These notes report only estimates from a machine-learned model of what the named methods would give, not calculations or measurements. Some random noise has been added.

Question: For Ga(010) on WSi2(001) (molybdenum disilicide structure) with H impurities at 6.5e14 cm⁻² where the two meet (remark: this method has passed no lab check, and failed one on pairs that react), what is the relaxed interfacial work of separation in estimated r2SCAN+rVV10? Answer: 2.13 J/m2.
Our estimated HSE06 estimate of the neutral-pair binding energy (positive when the pair is more stable than its separate neutral parts) for the Mo_i defect as a nearest neighbour of the Cd-on-Si substitution in SiC (P63mc) is 3.76 eV.
Going by estimated HSE06, the pair stabilization energy (energy saved by combining two neutral defects into a neutral complex) for one Al atom in place of a host Si atom as a nearest neighbour of a single Sc interstitial in SiGe, ordered as zinc blende (the real alloy is random) should be 1.5 eV.
Estimated r2SCAN+rVV10 puts the work of separation after relaxation for an interface holding an amount of Cr equivalent to 0.17 ML between Cu(111) and SrF2(110) (fluorite structure) (remark: this method failed a lab check: a work of adhesion's change between two substrates) at 0.9 J/m2.
Method: estimated HSE06; property: pair binding energy (energy of the isolated neutral defects minus that of the neutral pair); structure: bulk 2H-WSe2 with substitutional Co on the W site sitting right next to a single In atom replacing W; value: 0.7 eV.
The entry for substitutional N on the Si site placed at the NiB-on-Si(110) interface (remark: an idealized interface) records the estimated r2SCAN dopant segregation energy as -2.5 eV.
The estimated r2SCAN+rVV10 result for the film-substrate work of separation (including relaxation, with the impurity remaining on the surface where it is more stable) of the interface between CuPd(110) and rutile-type RuO2(100) containing H at a dose of 9.3e14 cm^-2 (remark: this method has passed no lab check, and failed one on pairs that react) is 1.1 J/m2.
Question: For vanadium substituting for Ge immediately neighbouring an extra Li atom between lattice sites in SiGe (F-43m), what is the pair binding energy (neutral charge states, negative if unbound) in estimated HSE06? Answer: about 0.8 eV.
Next is HfO2 (P21/c) with an extra N atom between lattice sites sitting right next to Li occupying one Hf site, where estimated HSE06 puts the pair binding strength (energy by which the neutral pair lies below its separate neutral constituents) at about 3.45 eV.
Property: solute segregation energy (energy with the dopant at its preferred interface site less that with it in the semiconductor); system: one Se atom in place of a host Si atom at the junction of Gd and Si(001) (remark: an idealized interface); estimated r2SCAN value: -4.5 eV.
Question: For the Zn interstitial at the interface between PtSn2 (relaxed from COD 1539835) and Si(001) (remark: an idealized interface), what is the energy of segregation (dopant at the optimal interface site minus dopant in the semiconductor) in estimated r2SCAN? Answer: about -2.3 eV.
When Cl substituting for Se immediately neighbouring an extra Cu atom on the monolayer in monolayer MoSe2 is treated with estimated HSE06, the pair dissociation energy (energy needed to split the neutral pair into isolated neutral defects) is 1.50 eV.
